Machine-learning estimates, not calculations

When B on Ge's site next to Sr on Ge's site in diamond-cubic Ge (Fd-3m) is calculated with estimated HSE, the pair binding energy (positive if bound) for (B_{Ge}-Sr_{Ge})^2- formed from B_{Ge}^- + Sr_{Ge}^- is 0.37 eV.
When the N_{As}–Mn_{Ga} complex in zinc-blende gallium monoarsenide (F-43m, No. 216) is calculated with estimated HSE, the pair binding energy (positive if bound) for (Mn_{Ga}-N_{As})^0 formed from Mn_{Ga}^0 + N_{As}^0 is 0.37 eV.
When the P_{Cu}–Ge_{Cu} complex in red copper oxide (Pn-3m, No. 224) is calculated with ML-HSE, the pair binding energy (positive if bound) for (Ge_{Cu}-P_{Cu})^0 formed from Ge_{Cu}^0 + P_{Cu}^0 is 0.33 eV.
When Mg on Zn's site next to interstitial F in wurtzite ZnO (P63mc) is calculated with ML-predicted HSE, the pair binding energy (positive if bound) for neutral defects is 0.31 eV.